Surrogate-model predictions

Calculations on the complex formed by manganese at the hafnium position and silicon at the hafnium position in monoclinic HfO2 (space group P21/c, No. 14) with estimated HSE06 hybrid DFT (remark: shallow levels aren't counted) yield a transition level ε(-/2-) measured from the VBM of 2.79 eV. Calculations on a vacancy of C next to interstitial Na in 4H-SiC (space group P63mc) with surrogate HSE06 hybrid DFT yield a binding energy E_b for V_C^- + Na_i^+ -> (V_C-Na_i)^0 (isolated defects minus complex) of 1.9 eV. Calculations on migration of the Sr_Mo–V_Mo pair in Mo with ML-predicted r2SCAN meta-GGA yield a migration barrier of 1.82 eV. With estimated HSE06 hybrid DFT, we obtain for the complex formed by hafnium at the gallium position and lithium at the gallium position in GaN a binding energy E_b for Hf_Ga^+ + Li_Ga^0 -> (Hf_Ga-Li_Ga)^+ (isolated defects minus complex) of 0.29 eV. With estimated HSE06 hybrid DFT, we obtain for the complex formed by interstitial cobalt and interstitial cobalt in c-In2O3 a binding energy E_b for Co_i^+ + Co_i^2+ -> (Co_i-Co_i)^3+ (isolated defects minus complex) of -0.59 eV. Calculations on the complex formed by calcium at the scandium position and nitrogen at the oxygen position in cubic Sc2O3 (space group Ia-3, No. 206) with ML-predicted HSE06 hybrid DFT (remark: shallow levels aren't counted) yield a transition level ε(-/2-) measured from the VBM of 2.7 eV. Calculations on the complex formed by tin at the lanthanum position and interstitial cobalt in A-type La2O3 with surrogate HSE06 hybrid DFT yield a binding energy E_b for Sn_La^- + Co_i^+ -> (Sn_La-Co_i)^0 (isolated defects minus complex) of 0.73 eV. Calculations on the complex formed by tellurium at the oxygen position and zinc at the gallium position in β-Ga2O3 with ML-estimated HSE06 hybrid DFT yield a binding energy E_b for neutral pair from neutral constituents (isolated defects minus complex) of 1.44 eV. Calculations on interstitial Co next to interstitial Li in InGaZnO4 (space group P2/m) (an ordered alloy) with surrogate HSE06 hybrid DFT (remark: shallow levels aren't counted) yield a transition level ε(3+/2+) measured from the VBM of 1.55 eV. With ML-predicted HSE06 hybrid DFT, we obtain for the complex formed by fluorine at the tellurium position and interstitial iron in CdTe a binding energy E_b for E_F at midgap (isolated defects minus complex) of 0.17 eV. Calculations on the complex formed by arsenic at the zinc position and molybdenum at the zinc position in ZnO with estimated HSE06 hybrid DFT (remark: shallow levels aren't counted) yield a transition level ε(5+/4+) measured from the VBM of 0.53 eV. With estimated HSE06 hybrid DFT, we obtain for the complex formed by boron at the aluminum position and the aluminum vacancy in alpha-Al2O3 (space group R-3c, No. 167) (remark: shallow levels aren't counted) a transition level ε(+/0) measured from the VBM of 1.09 eV. Calculations on migration of the Cd_Ga–V_Ga pair in GaP (q = -4) with estimated HSE06 hybrid DFT yield a migration barrier of 2.14 eV. Calculations on Be on Ca's site next to Cl on F's site in CaF2 (space group Fm-3m) with ML-estimated HSE06 hybrid DFT yield a binding energy E_b for Be_Ca^0 + Cl_F^+ -> (Be_Ca-Cl_F)^+ (isolated defects minus complex) of 1.45 eV. With ML-HSE06 hybrid DFT, we obtain for the complex formed by beryllium at a substitutional site and beryllium at a substitutional site in diamond (C) (remark: shallow levels aren't counted) a transition level ε(-/2-) measured from the VBM of 3.22 eV. With ML-estimated HSE06 hybrid DFT, we obtain for the complex formed by arsenic at the silicon position and yttrium at the silicon position in α-quartz SiO2 (space group P3221, No. 154) a binding energy E_b for As_Si^+ + Y_Si^+ -> (As_Si-Y_Si)^2+ (isolated defects minus complex) of 0.07 eV. With ML-predicted r2SCAN meta-GGA, we obtain for Zr_i migration in Si (q = +1) a migration barrier of 2.33 eV. Calculations on the complex formed by sulfur at the antimony position and sulfur at the antimony position in GaSb with estimated HSE06 hybrid DFT yield a binding energy E_b for S_Sb^- + S_Sb^+ -> (S_Sb-S_Sb)^0 (isolated defects minus complex) of 0.56 eV. With estimated r2SCAN meta-GGA, we obtain for Br_i migration in ZrSiO4 (space group I41/amd, No. 141) (zircon-type, q = -1) a migration barrier of 0.14 eV. With ML-estimated HSE06 hybrid DFT, we obtain for the complex formed by gallium at the indium position and the phosphorus vacancy in InP a binding energy E_b for E_F at the CBM (isolated defects minus complex) of -0.01 eV. With ML-r2SCAN meta-GGA, we obtain for Br migration by the interstitial mechanism in LaAlO3 (space group R-3c) (rhombohedral, charge -1) a migration barrier of 1.19 eV. With estimated HSE06 hybrid DFT, we obtain for the complex formed by sodium at the gallium position and selenium at the arsenic position in GaAs a binding energy E_b for Na_Ga^- + Se_As^+ -> (Na_Ga-Se_As)^0 (isolated defects minus complex) of 0.88 eV. Calculations on the complex formed by cadmium at the silicon position and tin at the hafnium position in hafnon (HfSiO4) with estimated HSE06 hybrid DFT yield a binding energy E_b for Cd_Si^2- + Sn_Hf^2- -> (Cd_Si-Sn_Hf)^4- (isolated defects minus complex) of -1.05 eV. With ML-estimated HSE06 hybrid DFT, we obtain for Sn on Al's site next to Zr on Al's site in zinc-blende AlAs (space group F-43m) a binding energy E_b for Sn_Al^+ + Zr_Al^- -> (Sn_Al-Zr_Al)^0 (isolated defects minus complex) of 0.41 eV.